Machine-learning estimates, not calculations

1. germanium, Ag-on-Ge substitution in the first coordination shell of substitutional Zn on the Ge site: surrogate HSE06 reaction energy gain for Ag_Ge(0) + Zn_Ge(-2) + h⁺ → Ag_Ge–Zn_Ge(-1) 0.91 eV
2. c-BN, C_N substitutional defect paired with one Ga atom in place of a host B atom at nearest-neighbour distance: surrogate HSE06 fixed-charge binding energy (q = -1) -0.31 eV
3. zinc-blende GaAs in F-43m, complex of Al substituting for Ga and a Na atom occupying a Ga site: surrogate HSE06 (remark: shallow levels aren't counted) thermodynamic charge transition level (-1/-2) from the valence band 0.35 eV
4. bixbyite Y2O3, interstitial Na adjacent to Al substituting for Y: ML-predicted HSE06 (remark: shallow levels aren't counted) 0/-1 level, VBM-referenced 5.4 eV
5. zinc-blende ZnS, Al on Zn's site next to B on Zn's site: ML-HSE06 binding energy (positive if they attract) (Al_Zn(+1) + B_Zn(+1) → Al_Zn–B_Zn(+2)) -0.32 eV
6. beta-Ga2O3 in C2/m, interstitial Cr next to interstitial O: ML-predicted HSE06 binding energy for Cr_i(+1) + O_i(0) → Cr_i–O_i(+1) 1.38 eV
7. hexagonal La2O3 in P-3m1, nearest-neighbor pair of fluorine on the oxygen site and carbon replacing an oxygen atom: ML-predicted HSE06 binding energy (positive if they attract) (C_O(+4) + F_O(+1) → C_O–F_O(+5)) -0.46 eV
8. ZrSiO4 in I41/amd, Be on Zr's site next to N on O's site: estimated HSE06 (remark: shallow levels aren't counted) ε(+1/-1) measured down from the conduction band edge 4.11 eV
9. α-Al2O3, Te_O substitutional defect adjacent to the H_i defect: ML-HSE06 (remark: shallow levels aren't counted) thermodynamic +3/+2 level above the valence band 1.35 eV
10. GeO2 in P3121, Sr in interstitial configuration in charge state +2, α-quartz: estimated HSE06 migration barrier 0.37 eV
11. rhombohedral LaAlO3, one Zr atom in place of a host Al atom and Zn on the La sublattice side by side: ML-predicted HSE06 pair binding energy for a Fermi level at mid-gap 0.53 eV
12. In0.5Ga0.5As, with In and Ga in alternate (001) planes (the real alloy is mostly random), nearest-neighbour configuration of an interstitial N atom and a single As vacancy: ML-predicted HSE06 pair binding energy at total charge +1 1.59 eV